Estimated by a model fitted to DFT

{"compound": "Pnma Sr3GeO (010) with an I4/mmm VNi3 (001) overlayer", "method": "surrogate r2SCAN+rVV10", "remark": "this method failed a lab check: work of separation", "interfacial work of separation [J m-2]": 1.78}
{"compound": "P-3m1 Ti2O (0001) with a P63/mcm Y5Si3 (10-10) overlayer", "method": "surrogate r2SCAN+rVV10", "interfacial work of separation [J m-2]": 3.29}
{"compound": "Pnma NdGaO3 (110) with a Pm-3m PrHg (110) overlayer", "method": "surrogate r2SCAN+rVV10", "remark": "this method failed a lab check: work of separation", "interfacial work of separation [J m-2]": 1.76}
{"compound": "CuZn (110)–VC (001) interface", "method": "surrogate r2SCAN+rVV10", "remark": "this method has passed no lab check, and failed one on pairs that react", "interfacial work of separation [J m-2]": 2.13}
{"compound": "P63/mmc Mg(0001) on P63/mmc Cr2AlC(10-10)", "method": "surrogate r2SCAN+rVV10", "interfacial work of separation [J m-2]": 1.81}
{"compound": "P4/mmm PdHg(101) on P63/mmc Mo2GaC(10-12)", "method": "surrogate r2SCAN+rVV10", "interfacial work of separation [J m-2]": 2.27}
{"compound": "Fd-3m Ge(111) on P42/mnm MgF2(110)", "method": "surrogate r2SCAN+rVV10", "interfacial work of separation [J m-2]": 0.53}
{"compound": "P63/mcm Zr5Si3(0001) on Pm-3m AuZn(111)", "method": "surrogate r2SCAN+rVV10", "interfacial work of separation [J m-2]": 3.68}
{"compound": "P-3m1 La2O3 (0001) with a R-3m Bi (0001) overlayer", "method": "surrogate r2SCAN+rVV10", "remark": "this method failed a lab check: work of separation", "interfacial work of separation [J m-2]": 0.34}
{"compound": "P63/mmc Sr (10-10) with a P6/mmm LaZn5 (10-10) overlayer", "method": "surrogate r2SCAN+rVV10", "interfacial work of separation [J m-2]": 1.64}
{"compound": "Cmcm TiSi2 (010) with a C2/m CoGe (100) overlayer", "method": "surrogate r2SCAN+rVV10", "interfacial work of separation [J m-2]": 3.57}
{"compound": "Pnnm PtO2 (010) with a P42/mnm SnO2 (110) overlayer", "method": "surrogate r2SCAN+rVV10", "interfacial work of separation [J m-2]": 1.98}
{"compound": "Pm-3m SrMg (110) with a Pm-3m LuMg (100) overlayer", "method": "surrogate r2SCAN+rVV10", "interfacial work of separation [J m-2]": 1.55}
{"compound": "R-3m RbPrSe2 (10-14) with a Fm-3m Pd (111) overlayer", "method": "surrogate r2SCAN+rVV10", "remark": "this method failed a lab check: work of separation", "interfacial work of separation [J m-2]": 1.48}
{"compound": "Pnma Cr3C (010) with a P4/mbm Ta3B2 (111) overlayer", "method": "surrogate r2SCAN+rVV10", "interfacial work of separation [J m-2]": 6.86}
{"compound": "P63/m Nb3S4(10-10) on I4/mmm Na4OI2(001)", "method": "surrogate r2SCAN+rVV10", "remark": "this method failed a lab check: work of separation", "interfacial work of separation [J m-2]": 0.57}